# ML estimates for possibly hypothetical materials

According to ML-r2SCAN meta-GGA, Sr2NaO in Cmme has a ΔHf of -1.44 eV/atom. At the ML-r2SCAN+rVV10 level, AgMg2AlTe4 in I-42m shows a ΔHf of -0.70 eV/atom. According to ML-r2SCAN+U, V3Ba2O8 in Pba2 has a ΔHf of -2.83 eV/atom. At the ML-vdW-DF3-opt2 level, CuSc2P4O14 in P2_1/c shows a ΔHf of -2.59 eV/atom. According to ML-r2SCAN meta-GGA, Zn4Pt5 in I4/mmm has a ΔHf of -0.50 eV/atom. According to ML-r2SCAN+rVV10, C12H28Br2CuN4O2 in P-1 has a ΔHf of -0.26 eV/atom. According to ML-r2SCAN meta-GGA, IrSrO3 in Pbam has a ΔHf of -1.79 eV/atom. According to ML-r2SCAN+rVV10, IrTiZnNaO6 in P-1 has a ΔHf of -1.89 eV/atom. At the ML-r2SCAN meta-GGA level, Ti2La2Sb2O in C2/m shows a ΔHf of -1.58 eV/atom. At the ML-r2SCAN+rVV10 level, magnesium silicon nitride (MgSiN2) in Pna2_1 shows a ΔHf of -1.46 eV/atom. According to ML-r2SCAN meta-GGA, ordered FeSi1.5Sn0.5Ni10Mo3 in Pm has a ΔHf of -0.18 eV/atom. At the ML-r2SCAN meta-GGA level, ordered Ni2Ga0.5Al0.5 in Imm2 shows a ΔHf of -0.38 eV/atom. According to ML-r2SCAN meta-GGA, CaY6MgTi in C2/m has a ΔHf of 0.09 eV/atom. At the ML-r2SCAN meta-GGA level, Rh5TiZr2 in Pbam shows a ΔHf of -0.91 eV/atom. According to ML-r2SCAN meta-GGA, Ga2Cu2Ru4N in I4/mmm has a ΔHf of -0.08 eV/atom. According to ML-r2SCAN+rVV10, ordered Mg0.25Cd0.75Ga2SiSb4 in Ibam has a ΔHf of -0.05 eV/atom. At the ML-r2SCAN+U level, PuU7Cr8O40 in P4/nmm shows a ΔHf of -2.66 eV/atom. At the ML-r2SCAN+rVV10 level, Na2SeO3 in P-3 shows a ΔHf of -1.61 eV/atom. According to ML-r2SCAN meta-GGA, Ir5Mo6Ti9Mg8Ca2 in Cm has a ΔHf of -0.34 eV/atom. According to ML-r2SCAN meta-GGA, Zn2MgCa6 in Immm has a ΔHf of -0.11 eV/atom. At the ML-r2SCAN meta-GGA level, ZnBeSr2Ba2Si4O14 in P4/nmm shows a ΔHf of -3.10 eV/atom. At the ML-r2SCAN meta-GGA level, AuGaSiO5 in P2/m shows a ΔHf of -1.76 eV/atom. According to ML-r2SCAN meta-GGA, PdZn in Pm-3m has a ΔHf of -0.60 eV/atom. According to ML-r2SCAN meta-GGA, Ga11PdCa in P4/mmm has a ΔHf of -0.19 eV/atom. At the ML-r2SCAN meta-GGA level, AlAs2O6 in P6_3 shows a ΔHf of -1.79 eV/atom. At the ML-r2SCAN meta-GGA level, MgHfPd6 in P4/mmm shows a ΔHf of -0.69 eV/atom. According to ML-r2SCAN meta-GGA, Cr4W in R-3m has a ΔHf of 0.17 eV/atom. At the ML-r2SCAN meta-GGA level, La3Pt13B2 in P6/mmm shows a ΔHf of -0.88 eV/atom. At the ML-r2SCAN meta-GGA level, Pt3Zn4 in R-3m shows a ΔHf of -0.51 eV/atom. At the ML-r2SCAN+rVV10 level, Zn2PbTl2S4 in C2/m shows a ΔHf of -0.66 eV/atom. According to ML-r2SCAN+rVV10, AlZn6O8 in Fm-3m has a ΔHf of -1.75 eV/atom. At the ML-r2SCAN meta-GGA level, La2Pd4ZnGe3 in P-4m2 shows a ΔHf of -0.85 eV/atom.